Surrogate-model predictions for possibly hypothetical materials (not first-principles results):

Crystal & Symmetry & System & Method & Remark & Valence band maximum below the vacuum level [eV] \\
\hline
monoclinic Ag2NiSiO4 & Pc & (010) surface plane & ML-r²SCAN+rVV10 & - & 5.5 \\
orthorhombic GeTeSe & Pbcn & (110) surface plane & ML-r²SCAN+D4 & - & 5.3 \\
cubic SmPaO4 & Fd-3m & (311) surface plane & ML-r²SCAN & 4f levels left out & 6.1 \\
monoclinic BaSrMn2Fe2O8 & P21 & (10-1) surface plane & ML-r²SCAN+U+rVV10 & - & 4.4 \\
BaZrO3 & R-3 & (0001) surface & ML-r²SCAN & - & 3.1 \\
monoclinic C6H6BrClKNO3S & P21/c & (100) surface plane & ML-r²SCAN+rVV10 & - & 5.7 \\
Pb5Ta4O15 & P-3c1 & (10-10) surface & ML-r²SCAN & - & 5.9 \\
tetragonal CaLa2ThN4 & I4/mmm & (301) surface plane & ML-r²SCAN & - & 2.7 \\
cubic SiBiF7 & P213 & (201) surface plane & ML-r²SCAN+rVV10 & - & 9.3 \\
monoclinic Sc2Ga2Ni2SnGeO12 & P21/c & (111) surface plane & ML-r²SCAN & - & 6.0 \\
orthorhombic NiGeO3 & Pbca & (011) surface plane & ML-r²SCAN+rVV10 & - & 6.5 \\
trigonal Cr2Bi2Te4WO19 & P31c & (10-10) surface plane & ML-r²SCAN+U & - & 6.4 \\
rhombohedral Ta2Al3GeP3O18 & R3m & (11-20) surface plane & ML-r²SCAN & - & 7.1 \\
NaGeON & Pmc21 & (001) surface & ML-r²SCAN & - & 4.5 \\
TiCoSb & F-43m & (110) surface & ML-r²SCAN+rVV10 & - & 4.4 \\
monoclinic LiNaAlTe3 & Cm & (100) surface plane & ML-r²SCAN & - & 4.6 \\
monoclinic HgB4O6(OH)2 & P21 & (201) surface plane & ML-r²SCAN & - & 7.1 \\
Li2Mo5Te4S8 & I41/amd & (001) surface & ML-r²SCAN+rVV10 & - & 5.1 \\
monoclinic LaSc3S6 & P21/m & (30-1) surface plane & ML-r²SCAN+rVV10 & - & 6.3 \\
YSc2Sn6SbTe12 & C2/m & (110) surface & ML-r²SCAN+rVV10 & - & 4.7 \\
tetragonal TmAgTe2 & - & (001) surface plane & ML-r²SCAN+rVV10 & 4f levels left out & 5.3 \\
Mg2In2Te5 & C2 & (40-3) surface & ML-r²SCAN & - & 5.7 \\
monoclinic K5Na2LiSi8 & C2 & (101) surface plane & ML-r²SCAN & - & 2.6 \\
trigonal Fe2PdO4 & P-3m1 & (0001) surface plane & ML-r²SCAN+rVV10 & - & 6.6 \\
rhombohedral Ge5TeSe4 & R3m & (11-20) surface plane & ML-r²SCAN+rVV10 & - & 4.9 \\
NaCaBeSbO & Pmmm & (001) surface & ML-r²SCAN+rVV10 & - & 2.5 \\
trigonal NaCaAlF6 & P-31c & (10-10) surface plane & ML-r²SCAN & - & 8.7 \\
Cs2Sn2Se3 & P213 & (100) surface & ML-r²SCAN+rVV10 & - & 3.9 \\
cubic Fr2LiGdI6 & Fm-3m & (111) surface plane & ML-r²SCAN+rVV10 & - & 5.7 \\
Rb2ZnTa2O7 & P-1 & (010) surface & ML-r²SCAN & - & 4.1 \\
monoclinic Cu3TcO4 & P2/m & (11-1) surface plane & ML-r²SCAN+U+rVV10 & - & 5.2 \\
tetragonal Mg2SnSiN4 & I-4 & (001) surface plane & ML-r²SCAN & - & 4.6 \\